Predictions of a model fitted to DFT for possibly hypothetical materials (not first-principles results).

Hf2ZnGe2 in C2/m, monoclinic; ML-DFT (r2SCAN); imaginary part of the interband dielectric function at 0.75 eV: 46.0